Properties predicted by machine learning for materials that may not exist

With ML-r2SCAN meta-GGA, we obtain for HoErSc2Os14 (R-3m) a compression modulus of 267 GPa. With ML-r2SCAN meta-GGA, we obtain for Li<sub>25</sub>Al<sub>2</sub>Tl<sub>3</sub>Si<sub>5</sub> (lithium aluminum thallium silicide) (No. 1) a compression modulus of 30.5 GPa.